Estimated by a model fitted to DFT

Pm-3m Na3OCl(110) on I-42d CuInS2(110) was studied in ML-r2SCAN+rVV10, where its work of separation equals 0.7 J/m². Within ML-r2SCAN+rVV10, a hexagonal Hf(0001)/cubic CoSi$_{2}$(110) junction is found to have a work of separation of 4.44 J/m². Pm-3n Nb3Pt(100) on Fm-3m Cu(111) was studied in ML-r2SCAN+rVV10, where its work of separation equals 3.78 J/m². Within ML-r2SCAN+rVV10, a cubic Ti$_{2}$C(100)/cubic Fe(100) junction is found to have a work of separation of 3.61 J/m². P6322 Ni3N(0001) on Pnma ZrGe(001) was studied in ML-r2SCAN+rVV10, where its work of separation equals 3.43 J/m². Within ML-r2SCAN+rVV10, a tetragonal Cu$_{2}$S(102)/hexagonal MnTe(0001) junction is found to have a work of separation of 0.67 J/m². a cubic VTc(110)/hexagonal Nb$_{3}$Te$_{4}$(10-10) junction was studied in ML-r2SCAN+rVV10, where its work of separation equals 2.16 J/m². Within ML-r2SCAN+rVV10, a cubic LaSn$_{3}$(110)/cubic RbI(100) junction (remark: this method failed a lab check: work of separation) is found to have a work of separation of 0.37 J/m². Pm-3m Ti3AlC(110) on P3221 SiO2(10-11) was studied in ML-r2SCAN+rVV10 (remark: this method failed a lab check: work of separation), where its work of separation equals 3.23 J/m². a monoclinic TaTe$_{2}$(20-1)/trigonal NiTe$_{2}$(0001) junction was studied in ML-r2SCAN+rVV10, where its work of separation equals 0.45 J/m². Within ML-r2SCAN+rVV10, a trigonal Sb$_{2}$Te(0001)/cubic YH$_{2}$(111) junction is found to have a work of separation of 0.98 J/m². Within ML-r2SCAN+rVV10, a cubic BaS(100)/TiO$_{2}$(100) [P4$_{2}$/mnm] junction is found to have a work of separation of 0.66 J/m². Within ML-r2SCAN+rVV10, a monoclinic TiS$_{3}$(001)/orthorhombic InOF(100) junction is found to have a work of separation of 0.34 J/m². Within ML-r2SCAN+rVV10, a cubic Fe(111)/hexagonal Pt$_{2}$B(0001) junction is found to have a work of separation of 3.6 J/m². Within ML-r2SCAN+rVV10, Cmcm BaPdS2(010) on R-3m B(10-11) is found to have a work of separation of 1.34 J/m². a TaN(11-20) [P-62m]/tetragonal SrS$_{2}$(112) junction was studied in ML-r2SCAN+rVV10 (remark: this method failed a lab check: work of separation), where its work of separation equals 0.95 J/m².